Predictions of a model fitted to DFT for real and hypothetical materials:

Compound  Symmetry  Case  Method  Result
Na2Ru(OH)6  P-3  -  ML-r2SCAN+rVV10 shifted to the HSE06 gap  real part of the refractive index at 589 nm with the electric field perpendicular to c 1.82
BeNH  P6/m  (11-20) slab  ML-r2SCAN meta-GGA  energy of filled surface states above the top of the valence band 0.322 eV
ordered FrI0.25Br0.75  Cmmm  -  ML-r2SCAN+rVV10  energy separation between the two lowest conduction bands 0.99 eV
MnIrCuIn  F-43m  -  ML-r2SCAN meta-GGA  imaginary part of the interband dielectric function at 2 eV 17.3
film of triclinic HZO(101) [baddeleyite (-101)] on CdZnTe2(100) [zincblende (110)], fit 2  -  -  ML-r2SCAN+rVV10 with HSE06 band edges  CBO (HfZrO4 − CdZnTe2) 1.11 eV
Rb2TiSi3Bi3B3O18  P63/m  -  ML-r2SCAN meta-GGA  dimensionless Fröhlich coupling strength for electrons 5.8
Sr2Mg2Ni15  R-3m  -  ML-r2SCAN meta-GGA  net magnetic moment μ 0.390 μB per atom
FrMg9H14  P-1  -  ML-r2SCAN meta-GGA  Debye velocity 3.21 km/s